Properties predicted by machine learning for real and hypothetical materials (not first-principles results)

When In₁₉Al₁₂Mg₂Hf₃ (space group #9) is calculated with ML-DFT-r2SCAN, the modulus of hydrostatic compression is 63 GPa.

When BeCaO₂ (space group #19) is calculated with ML-DFT-r2SCAN, the modulus of hydrostatic compression is 124 GPa.

We ran ML-DFT-r2SCAN on PtNi₂Cu₂ScZr₂ (space group #5) and found that its modulus of hydrostatic compression is 148 GPa.

When Cu₂H₃CsN₈O₂ (space group #2) is calculated with ML-r²SCAN+rVV10, the modulus of hydrostatic compression is 18 GPa.

We ran ML-DFT-r2SCAN on Cu6GaIn (space group P-6m2) and found that its modulus of hydrostatic compression is 138 GPa.

We ran ML-DFT-r2SCAN on IrNb₂ (space group #227) and found that its modulus of hydrostatic compression is 245 GPa.

We ran ML-r²SCAN+rVV10 on ThSiTe (space group #139) and found that its modulus of hydrostatic compression is 71 GPa.

When Ga₃HfLa (space group #194) is calculated with ML-DFT-r2SCAN, the modulus of hydrostatic compression is 88 GPa.

When MgRh₄Y (space group #216) is calculated with ML-DFT-r2SCAN, the modulus of hydrostatic compression is 165 GPa.

When AgPd₆Mn₂ (space group #12) is calculated with ML-DFT-r2SCAN, the modulus of hydrostatic compression is 154 GPa.

We ran ML-DFT-r2SCAN on Cu₅LaSi (space group #63) and found that its modulus of hydrostatic compression is 115 GPa.

We ran ML-r²SCAN+U+rVV10 on Co₂TiO₆ (space group #64) and found that its modulus of hydrostatic compression is 101 GPa.